Estimated by a model fitted to DFT

When W on interstitial sites in the +1 charge state in zinc-blende InP is calculated with ML-estimated HSE06, the diffusion barrier is 1.15 eV.